Learned estimates of DFT results for known or invented materials (not calculations):

amorphous Ga-Zr alloy (45 at.% Zr, balance Ga)
functional: ML-r2SCAN
remark: a learned potential made the glass
density: 6.6 g/cm³

amorphous Ti40P52Mo8
functional: ML-r2SCAN
remark: a learned potential made the glass
density: 4.7 g/cm³